{"formula": "SrZnO2", "sg": "P-31c", "xc": "ML-DFT-r2SCAN", "electron polaron effective mass [m_e]": 0.52}
{"formula": "CaAl₂P₂O₈F₂", "sg": "#19", "xc": "ML-DFT-r2SCAN", "electron polaron effective mass [m_e]": 0.99}
{"formula": "BiLaSe₃", "sg": "#5", "xc": "ML-r2SCAN+rVV10 and r2SCAN", "electron polaron effective mass [m_e]": 0.57}
{"formula": "AlBr₃", "sg": "#12", "xc": "ML-r2SCAN+rVV10 and r2SCAN", "electron polaron effective mass [m_e]": 0.99}
{"formula": "Y5RbS8", "sg": "Fdd2", "xc": "ML-DFT-r2SCAN", "electron polaron effective mass [m_e]": 1.22}
{"formula": "Al₂Mg₂BaN₄", "sg": "#8", "xc": "ML-DFT-r2SCAN", "electron polaron effective mass [m_e]": 1.15}
{"formula": "BiPSe₃", "sg": "#160", "xc": "ML-r2SCAN+rVV10 and r2SCAN", "electron polaron effective mass [m_e]": 0.235}
{"formula": "Li2IrBr6", "sg": "P42/mnm", "xc": "ML-DFT-r2SCAN", "electron polaron effective mass [m_e]": 2.41}
{"formula": "Mg₃GeSeO₈", "sg": "#60", "xc": "ML-DFT-r2SCAN", "electron polaron effective mass [m_e]": 0.69}
{"formula": "Pb(OH)I", "sg": "Pnma", "xc": "ML-DFT-r2SCAN", "electron polaron effective mass [m_e]": 1.52}
{"formula": "Te₂MoO₇", "sg": "#31", "xc": "ML-r2SCAN+rVV10 and r2SCAN", "electron polaron effective mass [m_e]": 5.5}
{"formula": "Tl4SiO4", "sg": "P21/c", "xc": "ML-DFT-r2SCAN", "electron polaron effective mass [m_e]": 0.77}
{"formula": "PbSrS₂", "sg": "#123", "xc": "ML-DFT-r2SCAN", "electron polaron effective mass [m_e]": 0.214}
{"formula": "La3Sc3SO8", "sg": "Ia-3", "xc": "ML-DFT-r2SCAN", "electron polaron effective mass [m_e]": 1.25}
{"formula": "YAuSe3", "sg": "P21/m", "xc": "ML-r2SCAN+rVV10 and r2SCAN", "electron polaron effective mass [m_e]": 0.53}
{"formula": "CaCdAsO₅H", "sg": "#15", "xc": "ML-DFT-r2SCAN", "electron polaron effective mass [m_e]": 0.63}
{"formula": "AgYO₂", "sg": "#62", "xc": "ML-DFT-r2SCAN", "electron polaron effective mass [m_e]": 0.81}
{"formula": "InMg₆LiS₈", "sg": "#225", "xc": "ML-DFT-r2SCAN", "electron polaron effective mass [m_e]": 0.55}
{"formula": "ordered Ge₀.₂₅Sn₀.₇₅Se", "sg": "#6", "xc": "ML-r2SCAN+rVV10 and r2SCAN", "electron polaron effective mass [m_e]": 0.264}
{"formula": "BeSiN₂", "sg": "#33", "xc": "ML-DFT-r2SCAN", "electron polaron effective mass [m_e]": 0.60}
{"formula": "Be₂ZnSe₃", "sg": "#156", "xc": "ML-r2SCAN+rVV10 and r2SCAN", "electron polaron effective mass [m_e]": 0.41}
{"formula": "chalcopyrite MgSiSb₂", "xc": "ML-r2SCAN+rVV10 and r2SCAN", "electron polaron effective mass [m_e]": 0.301}
{"formula": "ZnB2O3F2", "sg": "P31m", "xc": "ML-DFT-r2SCAN", "electron polaron effective mass [m_e]": 1.00}
{"formula": "Te₂BeO₇", "sg": "#31", "xc": "ML-r2SCAN+rVV10 and r2SCAN", "electron polaron effective mass [m_e]": 0.57}